Approximate values from a learned model

| Crystal | Space group | Method | Shear modulus of elasticity [GPa] |
|---|---|---|---|
| CoPd5Si3 | Amm2 | ML-r²SCAN | 55 |
| BaLa3SbTe3 | P4/mmm | ML-r²SCAN+rVV10 | 26.8 |